- gallium-tellurium-sulfur glass (20 at.% Ga, 62 at.% Te and 18 at.% S): ML-r2SCAN with HSE06's shift (remark: a learned potential made the glass; this method failed a lab check) estimated optical band gap E$_g$ from the Tauc plot 0.65 eV
- TiTaRhIr in I$\bar{4}$m2: ML-r²SCAN bulk elastic modulus 252 GPa
- In$_{0.8125}$Ga$_{0.1875}$As$_{0.875}$Sb$_{0.125}$/AlAsSb (Sb content 68.75%) heterojunction grown on InAs(001): ML-HSE06 with spin–orbit coupling (remark: this method failed a lab check) E$_v$(In$_{0.8125}$Ga$_{0.1875}$As$_{0.875}$Sb$_{0.125}$) - E$_v$(AlAs$_{0.3125}$Sb$_{0.6875}$) 0.06 eV
- SnSe$_2$(0001) on SrWO$_4$(101): ML-r2SCAN+rVV10 with HSE06 band edges E$_v$(SnSe$_2$) - E$_v$(SrWO$_4$) 0.37 eV
- KPOF$_4$ in P2$_1$/c: ML-r²SCAN (remark: without LO-TO splitting) top zone-centre optical mode 1102 cm⁻¹
- amorphous Ca0.8La0.2O1.1 on 4H-SiC: ML-r2SCAN with hybrid band edges (remark: a learned potential made the glass; this method failed a lab check) CBO (barrier for electrons) -0.56 eV
- film of CoPt(001) on rhombohedral GeTe(11$\bar{2}$0): ML-r2SCAN+rVV10 with HSE06 band edges (remark: this method failed a lab check) n-type barrier height 0.49 eV
- Ba$_3$In$_4$O$_9$(21$\bar{3}$1) surface in R32, from the bulk band edges: ML-HSE06 ionization potential (IP) 5.52 eV
- Zr$_6$CN$_5$ in C2/m: ML-r²SCAN electrical resistivity at 300 K 16.6 uOhm cm
- Zr$_2$Se$_3$ in R$\bar{3}$: ML-r²SCAN plasma energy ħω_p 2.96 eV
- Hf$_2$Zr$_5$TlC$_6$Bi(0001) surface in P3m1: ML-PBEsol electron work function 4.35 eV
- Pd$_2$PtGe(013) surface in Pnma: ML-r²SCAN specific surface energy 1.40 J m⁻²